Surrogate-model predictions

According to surrogate HSE06, the La_Ga-Ni_Ga complex in zinc-blende GaSb has a binding energy (Fermi level at the conduction band's bottom) of 0.07 eV.

At the surrogate HSE06 level, Si on Al's site next to W on Al's site in α-Al2O3 shows an association energy for Si_Al(+1) + W_Al(+3) → Si_Al–W_Al(+4) of -1.19 eV.

At the ML-HSE06 level, a nearest-neighbor pair of interstitial germanium and a fluorine interstitial in diamond-cubic Ge shows a binding energy in the neutral charge state of 1.18 eV.

At the estimated HSE06 level, the Ag_Si-Pt_Si complex in c-Si shows a binding energy of the neutral pair of 1.54 eV.

At the ML-HSE06 level, a Cu interstitial paired with a Mn interstitial in cubic CdTe shows a pair binding energy at total charge 0 of 0.28 eV.

According to ML-predicted HSE06, a complex of Te at a site normally held by N and C on the N sublattice at nearest-neighbour separation in wurtzite AlN has a binding energy of the pair in charge state +1 of 0.8 eV.

At the ML-HSE06 level, a complex of the Cr_i defect and the Si-on-O substitution at nearest-neighbour separation in InGaZnO4 in P2/m (an ordered alloy) shows a Fermi-level-dependent binding energy at the valence band's top of -3.41 eV.

At the surrogate HSE06 level, Ge on C's site next to interstitial Cr in cubic diamond (C) shows a binding energy of the complex formed via Ge_C(0) + Cr_i(+1) → Ge_C–Cr_i(+1) of 0.34 eV.

According to ML-HSE06, one Bi atom in place of a host Si atom paired with substitutional Ga on the Si site at nearest-neighbour distance in SiGe, ordered as zinc blende (the real alloy is random) has a binding energy (attraction positive) for Bi_Si(+1) + Ga_Si(-1) → Bi_Si–Ga_Si(0) of 0.29 eV.

According to ML-predicted HSE06, a complex of Ti substituting for Hf and a H atom at an interstitial site in HfO2 in Pca21 has a binding energy of the neutral pair of 2.26 eV.

According to ML-HSE06, niobium substituting for zirconium beside niobium on the zirconium site in monoclinic ZrO2 has a binding energy of the pair in charge state -1 of 0.15 eV.

According to ML-predicted HSE06, the first-neighbour pair formed by Li at a site normally held by Si and W substituting for Si in orthorhombic Si2N2O has a pair binding energy for a Fermi level at the conduction band's bottom of -1.46 eV.

At the ML-predicted HSE level, selenium replacing fluorine adjacent to vanadium at an interstitial site in fluorite CaF2 shows a complex binding energy (Se_F[2+] + vanadium_i[2+] ⇌ (Se_F–vanadium_i)[4+], energy cost of separating the pair) of -0.88 eV.

At the estimated HSE06 level, Sb on Si's site next to interstitial Li in 4H-SiC shows an equilibrium binding energy at the conduction band's bottom of 1.02 eV.

At the surrogate HSE06 level, Li substituting for Ge paired with Sn on the Ge site in α-quartz GeO2 in P3121 shows an equilibrium binding energy at the host's own trapped hole's level of 0.75 eV.

At the ML-estimated HSE06 level, a nearest-neighbor pair of an iron interstitial and a Cu_i interstitial in 2H-MoS2 in P63/mmc shows a binding energy (positive if they attract) (between neutral defects) of 0.67 eV.

At the ML-predicted HSE06 level, a complex of substitutional Na on the Ga sublattice and an As_i interstitial in zinc-blende GaAs shows a reaction energy gain for Na_Ga(-1) + As_i(+1) → Na_Ga–As_i(0) of 1.53 eV.

At the ML-predicted HSE06 level, one Ge atom in place of a host Ga atom adjacent to Hf substituting for Ga in wurtzite GaN in P63mc shows a neutral binding energy of -0.43 eV.

According to ML-predicted HSE06, Zr at a site normally held by Si directly beside Ti occupying one Si site in β-Si3N4 has an energy lowering upon pairing, Ti_Si(-1) + Zr_Si(0) → Ti_Si–Zr_Si(-1) of 0.21 eV.

At the ML-estimated HSE06 level, a Cd atom occupying a W site paired with Nb at a W site in bulk 2H-WSe2 shows a complex binding energy, Cd_W(-2) + Nb_W(-1) → Cd_W–Nb_W(-3) of -0.91 eV.

At the ML-estimated HSE06 level, W on Ga's site next to Zn on Ga's site in beta-Ga2O3 in C2/m shows a binding energy (positive if they attract) (W_Ga(+2) + Zn_Ga(-1) → W_Ga–Zn_Ga(+1)) of 0.93 eV.

According to estimated HSE06, the first-neighbour pair formed by substitutional Ti on the In site and the As-on-In substitution in zinc-blende InP has a binding energy of the pair in charge state 0 of 0.19 eV.

According to ML-predicted HSE06, the V_N-F_i complex in BN in F-43m has a binding energy (positive if they attract) (Fermi level at mid-gap) of 3.24 eV.

According to estimated HSE06, a complex of Ga at an O site and Mg substituting for Si in α-quartz SiO2 has a fixed-charge binding energy (q = +2) of 7.4 eV.